Output of a DFT surrogate for possibly hypothetical materials (not simulated directly)

Within ML-DFT (r2SCAN), the (130) orthorhombic HfLa₂O₅ surface (Cmcm, No. 63) (from the bulk band edges) is found to have an ionization potential of 5.21 eV.
Within ML-r2SCAN+U, the (2-1-19) rhombohedral Hf₇HgBaO₁₆ surface (R3, No. 146) (from the bulk band edges) is found to have an ionization potential of 6.33 eV.
The (10-10) surface plane of hexagonal LaH₃ (lanthanum trihydride) (P6₃/mmc, No. 194) (from the bulk band edges) was studied in ML-DFT (r2SCAN), where its ionization potential equals 3.13 eV.
The (100) surface plane of cubic Cu₃NbSe₄ (copper niobium selenide) (P-43m, No. 215) (from the bulk band edges) was studied in ML-DFT (r2SCAN), where its ionization potential equals 4.68 eV.
Within ML-DFT (r2SCAN), the (0001) trigonal Hf₃La₂O₉ surface (P-3c1, No. 165) (from the bulk band edges) is found to have an ionization potential of 5.69 eV.
The (131) surface of K3Ca2SbO6 (C2/m) (from the bulk band edges) was studied in ML-hybrid DFT (HSE06), where its ionization potential equals 4.99 eV.
the (11-1) monoclinic TaPr₂LiO₆ surface (P2₁/c, No. 14) (from the bulk band edges) was studied in ML-DFT (r2SCAN) (remark: 4f levels left out), where its ionization potential equals 5.92 eV.
the (101) monoclinic NiSrF₅ surface (P2₁/c, No. 14) (from the bulk band edges) was studied in ML-r2SCAN+U, where its ionization potential equals 8.44 eV.
Within ML-r2SCAN+U, the (011) triclinic CoCdSiO₄ surface (P-1, No. 2) (from the bulk band edges) is found to have an ionization potential of 6.20 eV.
Within ML-r2SCAN+rVV10, the (0001) trigonal Hg₄In₆Cd₂Se₁₅ surface (P-3m1, No. 164) (from the bulk band edges) is found to have an ionization potential of 5.54 eV.
Within ML-hybrid DFT (HSE06), the (001) monoclinic TiBa₂SiP₄ surface (C2/c, No. 15) (from the bulk band edges) is found to have an ionization potential of 4.12 eV.
the (0001) rhombohedral SrMnSe₂O₈ surface (R-3, No. 148) (from the bulk band edges) was studied in ML-r2SCAN+U, where its ionization potential equals 5.34 eV.
Within ML-DFT (r2SCAN), the (001) surface plane of monoclinic Cr₂O₃ (chromia) (C2/m, No. 12) (from the bulk band edges) is found to have an ionization potential of 5.72 eV.
The (11-1) surface of C8H10FN3O5 (P21) (from the bulk band edges) was studied in ML-DFT (r2SCAN), where its ionization potential equals 6.38 eV.
the (10-1) monoclinic GeO₅S surface (C2/c, No. 15) (from the bulk band edges) was studied in ML-hybrid DFT (HSE06), where its ionization potential equals 10.31 eV.
The (10-10) surface of LaScO3 (P63/mmc) (from the bulk band edges) was studied in ML-hybrid DFT (HSE06), where its ionization potential equals 6.07 eV.